crystal  method  areal energy density of the interface [J m-2]
WC on InP(001)  ML-r2SCAN  2.2
Cu/GaSb(100) interface  ML-r2SCAN  1.0